amorphous Ga–Ge–Te–Se (5 at.% Ga, 13 at.% Ge, 77 at.% Te and 5 at.% Se); an ML model of a learned potential; density: 5.38 g/cm^3
amorphous Ge–As–Te–Se (20 at.% Ge, 34 at.% As, 28 at.% Te and 18 at.% Se); an ML model of a learned potential; density: 4.82 g/cm^3
amorphous Ge–Si–Sb–Se (25 at.% Ge, 15 at.% Si, 13 at.% Sb and 47 at.% Se); an ML model of a learned potential; density: 4.24 g/cm^3
amorphous Se56Y31Ta13 oxynitride with 23% N; an ML model of a learned potential; density: 4.96 g/cm^3
amorphous As69Mg31 oxynitride with 36% N; an ML model of a learned potential; density: 3.88 g/cm^3
amorphous SiLaMgO$_x$ (Si:La:Mg = 91:7:2); an ML model of a learned potential; density: 2.46 g/cm^3
amorphous Si-Ta-Al-O-N (cation ratio Si:Ta:Al = 59:33:8, N/(N+O) = 0.2); an ML model of a learned potential; density: 4.19 g/cm^3
amorphous P31S54Te15; an ML model of a learned potential; density: 3.01 g/cm^3
amorphous Ge–As–Te–S (24 at.% Ge, 6 at.% As, 58 at.% Te and 12 at.% S); an ML model of a learned potential; density: 4.94 g/cm^3
amorphous As18In21Ge61; an ML model of a learned potential; density: 5.14 g/cm^3
amorphous Si–As–Sb–Se (11 at.% Si, 5 at.% As, 11 at.% Sb and 73 at.% Se); an ML model of a learned potential; density: 4.13 g/cm^3
amorphous Si20Sb11Se55Te14; an ML model of a learned potential; density: 4.00 g/cm^3